Approximate values from a learned model for known or invented materials (not calculations):

non-crystalline CaAlO$_x$ (Ca:Al = 97:3) / ML-r²SCAN (remark: a learned potential made the glass) / ε$_s$: 13.5
non-crystalline Nb–Ge–S (27 at.% Nb, 10 at.% Ge and 63 at.% S) / ML-r²SCAN (remark: a learned potential made the glass) / ε$_s$: 12.8
amorphous Hf36Si22Al22Zr20 oxide / ML-r²SCAN (remark: a learned potential made the glass) / ε$_s$: 13.2
non-crystalline Si$_{0.6}$P$_{0.29}$In$_{0.11}$O$_x$ / ML-r²SCAN (remark: a learned potential made the glass) / ε$_s$: 4.81
amorphous Zn49In34W17 oxide / ML-r²SCAN (remark: a learned potential made the glass) / ε$_s$: 15.9
non-crystalline Zn$_{0.71}$Sn$_{0.18}$W$_{0.11}$O$_x$ / ML-r²SCAN (remark: a learned potential made the glass) / ε$_s$: 14.9
non-crystalline Ba-Bi-Si-O-N (cation ratio Ba:Bi:Si = 40:36:24, N/(N+O) = 0.19) / ML-r²SCAN (remark: a learned potential made the glass) / ε$_s$: 15.6
amorphous O38Bi44N18 at 2.965 g/cm³ / ML-r²SCAN (remark: a learned potential made the glass) / ε$_s$: 22.1
non-crystalline Ga–La–Te (54 at.% Ga, 15 at.% La and 31 at.% Te) / ML-r²SCAN (remark: a learned potential made the glass) / ε$_s$: 21.1
non-crystalline Zr-Ga-O-N (cation ratio Zr:Ga = 56:44, N/(N+O) = 0.5) / ML-r²SCAN (remark: a learned potential made the glass) / ε$_s$: 22.5
non-crystalline Zr$_{0.62}$K$_{0.22}$B$_{0.16}$O$_x$ / ML-r²SCAN (remark: a learned potential made the glass) / ε$_s$: 15.8
non-crystalline Si$_{0.57}$B$_{0.17}$Zr$_{0.15}$P$_{0.11}$O$_x$ / ML-r²SCAN (remark: a learned potential made the glass) / ε$_s$: 5.11
non-crystalline Hf$_{0.74}$Y$_{0.19}$Zr$_{0.07}$O$_x$ / ML-r²SCAN (remark: a learned potential made the glass) / ε$_s$: 19.6
non-crystalline SiNaO$_x$ (Si:Na = 97:3) / ML-r²SCAN (remark: a learned potential made the glass) / ε$_s$: 3.98
non-crystalline silicon hafnium titanium oxide (Hf/(Si+Hf+Ti) = 0.25, Ti/(Si+Hf+Ti) = 0.12) / ML-r²SCAN (remark: a learned potential made the glass) / ε$_s$: 7.13
amorphous Al53Ge29Sn18 oxide / ML-r²SCAN (remark: a learned potential made the glass) / ε$_s$: 9.8
non-crystalline Ge–Sb–Te–Se (15 at.% Ge, 13 at.% Sb, 40 at.% Te and 32 at.% Se) / ML-r²SCAN (remark: a learned potential made the glass) / ε$_s$: 21.7
non-crystalline Zr-Sn-Si-O-N (cation ratio Zr:Sn:Si = 54:24:22, N/(N+O) = 0.5) / ML-r²SCAN (remark: a learned potential made the glass) / ε$_s$: 22.5
non-crystalline Y$_{0.57}$Hf$_{0.43}$O$_x$ / ML-r²SCAN (remark: a learned potential made the glass) / ε$_s$: 19.1
amorphous Si59K33P8 oxide / ML-r²SCAN (remark: a learned potential made the glass) / ε$_s$: 5.53
non-crystalline As–Te–Se (9 at.% As, 24 at.% Te and 67 at.% Se) / ML-r²SCAN (remark: a learned potential made the glass) / ε$_s$: 15.9
non-crystalline Sn$_{0.67}$Zn$_{0.19}$Mg$_{0.09}$W$_{0.05}$O$_x$ / ML-r²SCAN (remark: a learned potential made the glass) / ε$_s$: 14.6
amorphous Sn7In5Se88 / ML-r²SCAN (remark: a learned potential made the glass) / ε$_s$: 10.9
amorphous Ge50Se30La20 / ML-r²SCAN (remark: a learned potential made the glass) / ε$_s$: 25.1
non-crystalline Ta$_{0.7}$Hf$_{0.2}$Mg$_{0.1}$O$_x$ / ML-r²SCAN (remark: a learned potential made the glass) / ε$_s$: 18.0
amorphous B76As24 oxide / ML-r²SCAN (remark: a learned potential made the glass) / ε$_s$: 4.44
non-crystalline silicon-tellurium-selenium (20 at.% Si, 50 at.% Te and 30 at.% Se) / ML-r²SCAN (remark: a learned potential made the glass) / ε$_s$: 13.0
non-crystalline In–Sb–Se (13 at.% In, 40 at.% Sb and 47 at.% Se) / ML-r²SCAN (remark: a learned potential made the glass) / ε$_s$: 33.6
non-crystalline Ta$_{0.47}$Ge$_{0.38}$Te$_{0.09}$Zr$_{0.06}$O$_x$ / ML-r²SCAN (remark: a learned potential made the glass) / ε$_s$: 13.1
non-crystalline Hf$_{0.59}$Al$_{0.21}$Sc$_{0.11}$Mg$_{0.09}$O$_x$ / ML-r²SCAN (remark: a learned potential made the glass) / ε$_s$: 16.7
non-crystalline SnSiGaO$_x$ (Sn:Si:Ga = 76:15:9) / ML-r²SCAN (remark: a learned potential made the glass) / ε$_s$: 12.8
non-crystalline Hf-Si-Zr-O-N (cation ratio Hf:Si:Zr = 66:24:10, N/(N+O) = 0.06) / ML-r²SCAN (remark: a learned potential made the glass) / ε$_s$: 15.3